Values estimated by a neural network for known or invented materials (not simulated directly):

[ML-r2SCAN] SrHfSiO5 (C2/c), at 300 K: thermal diffusivity α (lattice only) = 1.15 mm²/s
[ML-r2SCAN] trigonal Na₆SeS₅ (P31m), at 300 K: 100 × τ_4ph⁻¹/τ_total⁻¹ for heat-carrying modes = 13.4
[ML-r2SCAN] orthorhombic MgCu₃Y₄ (Pmmm): smallest principal plasma frequency = 3.52 eV
[ML-r2SCAN shifted to the HSE06 gap] trigonal GdCs₃Sb₂O₆ (P3̄m1): photon energy at which the direct absorption coefficient reaches 10 μm⁻¹ = 4.29 eV
[ML-r2SCAN shifted to the HSE06 gap] tetragonal Ga₂ZnBeMg₃P₈ (P4mm): photon energy at which the direct absorption coefficient reaches 1 μm⁻¹ = 1.99 eV
[ML-r2SCAN+rVV10 shifted to the HSE06 gap] rhombohedral Si₁₂H₃₀Cl₃CoN₆ (R3̄): photon energy at which the direct absorption coefficient reaches 1 μm⁻¹ = 4.97 eV
[ML-r2SCAN] monoclinic TiCoKS₃ (P2₁/m): conduction-band density-of-states effective mass = 2.7 m0
[ML-r2SCAN] Pt2Ga2Cu5 (P-1): formation enthalpy with spin-orbit coupling = -0.21 eV atom⁻¹
[ML-r2SCAN+rVV10] Sn(100) bonded to Nb₂C(011̄1) (anti-CdI2 type): equilibrium interfacial distance d0 = 2.28 angstrom
[ML-r2SCAN+rVV10] Bi3GaS6 (R3m), at 300 K: phonon frequency below which 90% of the heat is carried = 113 cm⁻¹
[ML-r2SCAN+U shifted to the HSE06 gap] rhombohedral Sc₂MnMgO₆ (R3): refractive index for 589 nm light polarised parallel to the c-axis = 2.18
[ML-r2SCAN] orthorhombic Nb₄CsCl₁₁ (Pmma): energy offset between the first and second valence bands = 0.146 eV